Estimated by a model fitted to DFT

We ran ML-predicted HSE06 on the Lu_Al-O_i pair in corundum (Al2O3) (remark: shallow levels aren't counted) and found that its +1/0 ionization level above the VBM is 1.2 eV.